These calculated values have been blurred a little, so none is exact

polar orthorhombic HfO2 (Pca21), Si_Hf–Al_Hf complex | approximate HSE06 hybrid DFT | transition level (−3/−1) above Ev 5.08 eV
corundum Al2O3, interstitial In (In_i) diffusion, 3+ charge state | approximate r2SCAN meta-GGA | migration energy (Em) for three-dimensional transport 3.36 eV